{"compound": "orthorhombic ordered MgSe0.8Te0.2", "space_group": "Immm, no. 71", "method": "ML-hybrid DFT (HSE06)", "electronic zero-frequency reflectivity R(0)": 0.181}